Properties predicted by machine learning for real and hypothetical materials (not simulated directly)

When PdIBr4 [#2] is calculated with ML-hybrid DFT (HSE06), the predicted band gap with SOC is 0.90 eV.